# Predictions of a model fitted to DFT for real and hypothetical materials (not calculations)

## zircon-type TaBO₄(110)/β-Zr₂N₂S(0001) heterojunction
ML-r2SCAN+rVV10 with HSE06 band edges results
valence band lineup (TaBO₄ measured from Zr₂N₂S): -2.90 eV

## melt-quenched amorphous 56.8ZrO₂·23.5Al₂O₃·19.8HfO₂
ML-r2SCAN with HSE06's shift results
remark: a learned potential made the glass; this method failed a lab check
predicted Tauc gap energy ET: 5.34 eV

## Os(0001) on GeO2(110) (rutile structure)
ML-r2SCAN+rVV10 results
remark: this method failed a lab check
ideal work of separation: 1.48 J/m²

## BaNi on amorphous Al2O3
ML-r²SCAN results
remark: a learned potential made the glass
work of separation W_sep without relaxation: 1.88 J/m²